Compound	Space group	Method	Result
BiSb3SeO6	Cm	ML-r²SCAN+rVV10 and r²SCAN	elastic modulus c12 23 GPa
La₂PtCuSi₄ (lanthanum platinum copper silicide)	Amm2, No. 38	ML-r2SCAN	spectral reflectance R(λ) at 633 nm 53.1 %